EuMgO$_6$SrW (P2$_1$/c), neutral Eu vacancy defect, in the europium-rich limit by ML-r2SCAN → formation energy 3.51 eV
CaSb$_2$O$_6$ (calcium metaantimonate) (P$\bar{3}$1m), F replacing O by ML-HSE06 (remark: further charges may be stable) → transition level above valence band (0/-1) 4.23 eV
Ni$_3$Sn$_4$/SiGe(110) interface by ML-r2SCAN with HSE06 band edges (remark: this method failed a lab check) → electron barrier 0.76 eV
ZnSnO$_3$ (zinc metastannate) (R3c), Br replacing O by ML-r2SCAN with HSE06 band edges (remark: further charges may be stable) → transition level above valence band (+1/0) 3.15 eV
BiFRaS$_2$ (P$\bar{1}$) by ML-HSE06 → estimated band gap 2.20 eV
tetragonal NbPd$_3$(001)/InSe(0001) [P6$_3$/mmc] by ML-r2SCAN+rVV10 with HSE06 band edges (remark: this method failed a lab check) → electron barrier 0.37 eV
β-calcium, isolated Th impurity by ML-r2SCAN → heat of solution from its element 0.99 eV
ZnGa4TiSi3O15 (P21/m), (001) surface by ML-r2SCAN → ionization potential 8.01 eV
BiO$_6$ScU (P$\bar{3}$1c) by ML-r2SCAN, quasi-harmonic to first order → mean linear thermal expansion at 300 K by r2SCAN 7.7 10⁻⁶/K
Ru3Ti on amorphous HfSiO4 by ML-r2SCAN (remark: a learned potential made the glass; this method failed a lab check) → effective work function 4.40 eV
Sc8La2Rh (C2/m) by ML-r2SCAN → bulk modulus 49.8 GPa
amorphous Si91Al9 oxynitride with 42% N by ML-r2SCAN+rVV10 (remark: a learned potential made the glass) → density 2.71 g/cm³
hexagonal Ta$_4$AlC$_3$(0001) on top of tetragonal WO$_3$(001) by ML-r2SCAN+rVV10 (remark: this method failed a lab check) → work of separation 2.51 J/m²
InP–In$_{0.125}$Al$_{0.75}$Ga$_{0.125}$As$_{0.875}$P$_{0.125}$ heterointerface, (001) orientation, at the in-plane lattice constant of In$_{0.375}$Al$_{0.625}$As by ML-HSE06 + spin-orbit coupling (remark: this method failed a lab check) → electron barrier from the first layer into the second 0.40 eV
Cl$_4$KNd (P4/nbm) by ML-r2SCAN+rVV10 → mean electron effective mass 1.62 electron masses
BCrCu$_2$O$_5$ (Pbam) by ML-r2SCAN+U and HSE06 → electronic permittivity 4.34